## hafnium diphosphide in Pnnm
ML-r²SCAN results
plasma frequency: 2.33 eV

## NiSi2(110) contact to ML MoSe2
ML-r2SCAN+rVV10 results
unrelaxed work of separation: 0.37 J/m²